Estimates, from a fitted model

Columns: ML-estimated band gap E_g [eV]; ML-estimated Debye characteristic temperature [K]; ML-estimated heat conductivity [W/(cm K)]; ML-estimated hardness [GPa]
silver indium selenide AgIn3Se5 = 1.17 178 0.0126 1.6
Nb3S5O2 = 1.16 281 0.0401 4.8
barium calcium zirconium oxide Ba0.83Ca0.17ZrO3 = 4.92 532 0.0373 10
Al0.11In0.89N = 1.33 410 0.247 9
Na0.6Rb0.4In5S8 [Fd-3m] = 2.26 238 0.0177 2.4
Ba2GeTe4Zn = 1.26 175 0.0057 1.8
LiTaTl2Se4 = 1.90 121 0.0051 1.1
mercury lead bromide Hg3PbBr5 = 2.69 108 0.00334 0.37